Predictions of a model fitted to DFT for real and hypothetical materials.

With ML-DFT-HSE06, we obtain for a Pb vacancy defect in monoclinic BaAg4PbGe2S8 (space group C2) (remark: further charges may be stable) a (0/-) acceptor level above the valence band of 0.01 eV.
With ML-DFT-HSE06, we obtain for hexagonal magnesium tantalum sulfide MgTa3S6 (space group P6322) a predicted E_g of 0.00 eV.
With ML-r²SCAN+U, we obtain for orthorhombic magnesium cobalt fluoride MgCoF5 (space group Immm) an electron band mass of 21.7 m_0.
With ML-DFT-r2SCAN, we obtain for a (11-21)-oriented hexagonal Zr-Pt-Zn compound ZrPt2Zn3 surface (space group P6/mmm) a γ_surf of 1.52 J/m2.
Calculations on cubic zinc rhodium selenide ZnRh2Se4 (space group Fd-3m) with ML-DFT-r2SCAN yield an effective mass (holes) of 2.08 m_0.
Calculations on amorphous SiAlSrOx (Si:Al:Sr = 54:26:20) with ML-DFT-r2SCAN (remark: a learned potential made the glass) yield an energy of formation (E_form) of -3.09 eV per atom.
Calculations on monoclinic WO2(TeO3) (space group P21/m) with ML-r²SCAN+D4 yield a static relative permittivity of 24.4.
Calculations on Al3Sc(111)/anatase-type TiO2(001) with ML-r²SCAN+rVV10 with HSE06 band edges yield a Schottky barrier to the conduction band of -0.01 eV.
Calculations on a RhAs contact to Si(111) with ML-DFT-r2SCAN yield an interface energy per unit area of -0.03 J/m2.
Calculations on triclinic Ga2FeBO6 (space group P-1) with ML-DFT-HSE06 yield a predicted E_g of 3.69 eV.
Calculations on ZnPbTeO6 (space group P-31c) (at 300 K) with ML-r²SCAN+U yield an isotopically pure lattice thermal conductivity of 4.2 W m-1 K-1.
Calculations on Ba3Na8MgMn4O16 (space group P2/m) with ML-r²SCAN+U yield an effective mass (holes) of 10.9 m_0.